Estimates, from a fitted model

ML-estimated linear thermal expansion coefficient [10⁻⁶/K]
Pt₀.₉Ir₀.₁ | 8.8
KHSO3 | 37.1
ZnTiF₆ | 18.6
EuCr0.9Mg0.1O3 | 8.2
Ga₄SiC₄ (P6₃mc) | 8.3
NaGaGe₃O₈ | 8.5
ClF₅ | 44.0
K3BrN2 | 35.4
LaCr0.82Mg0.18O3 | 8.8
AlF₂ | 17.2
AuIn₄ | 22.5
Cu3O | 14.3
Ba₂ErAl₀.₀₈Fe₀.₉₂O₅ | 9.6
CaCu3Ti3.65Fe0.35O12 | 9.4
Al₂.₀₁SiO₄.₄₃F₁.₈₁H₀.₁₉ | 7.5
Ag0.98Ga0.47Co0.53O2 | 7.3
Ti₂NF | 10.9
Sm₀.₀₁Lu₀.₉₉VO₄ (I4₁/amd) | 4.7
Cs₃WN₃ | 22.4
BaZrH₆C₁₂N₁₂ | 18.8
GeIn2Se5 | 10.1
SrSnSi₂O₆ | 10.2
Rb₃Sc₂F₉ | 19.0
Ca₄ErFe₃O₁₀ | 9.8